Compound	Space group	Theory	Result
Ca2Bi2Se6	Pc	ML-r2SCAN+rVV10 and r2SCAN	energy-harvesting figure of merit FOM_max 1.75 GPa
Zn<sub>2</sub>Sb<sub>2</sub>O<sub>7</sub>	C2/c, no. 15	ML-r2SCAN meta-GGA	longitudinal sound velocity 5.89 km s⁻¹